ML estimates for possibly hypothetical materials (not calculations):

hexagonal NbSi₂(0001)/orthorhombic SrSi₆N₈(010) stack by ML-r²SCAN+rVV10 (remark: this method failed a lab check) => work of separation 2.25 J/m²
cubic ScAl₃(100)/tetragonal BiOF(001) stack by ML-r²SCAN+rVV10 (remark: this method failed a lab check) => work of separation 1.13 J/m²